Estimated by a model fitted to DFT

## Fm-3m Pt(111) on P63/mcm Y5Si3(0001)
surrogate r2SCAN+rVV10 results
work of separation per unit area: 4.06 J/m^2

## Zn(0001) with a MnIr(101) overlayer
surrogate r2SCAN+rVV10 results
work of separation per unit area: 3.02 J/m^2

## Ru(0001) with a Ta(110) overlayer
surrogate r2SCAN+rVV10 results
work of separation per unit area: 5.72 J/m^2

## Ag2GeS3(100) with an α-W(100) overlayer
surrogate r2SCAN+rVV10 results
remark: this method failed a lab check: work of separation
work of separation per unit area: 2.58 J/m^2

## KYS2(0001) with a MnIr(112) overlayer
surrogate r2SCAN+rVV10 results
remark: this method failed a lab check: work of separation
work of separation per unit area: 0.51 J/m^2

## ThS2(100) with a Co2FeAl(100) overlayer
surrogate r2SCAN+rVV10 results
remark: this method failed a lab check: work of separation
work of separation per unit area: 2.47 J/m^2

## CuInS2(101) with a MnO2(110) overlayer
surrogate r2SCAN+rVV10 results
work of separation per unit area: 1.38 J/m^2

## Pm-3m ErMg(100) on Fm-3m Li2S(110)
surrogate r2SCAN+rVV10 results
remark: this method failed a lab check: work of separation
work of separation per unit area: 0.97 J/m^2

## LaNi2(100) with a V2AlC(0001) overlayer
surrogate r2SCAN+rVV10 results
work of separation per unit area: 3.65 J/m^2

## Mo2N(101) with a Pd2B(101) overlayer
surrogate r2SCAN+rVV10 results
work of separation per unit area: 4.19 J/m^2

## Rb2S3(110) with a PtCoO2(0001) overlayer
surrogate r2SCAN+rVV10 results
remark: this method failed a lab check: work of separation
work of separation per unit area: 1.9 J/m^2

## RuAs2(010) with a LaRh(010) overlayer
surrogate r2SCAN+rVV10 results
remark: this method failed a lab check: work of separation
work of separation per unit area: 2.09 J/m^2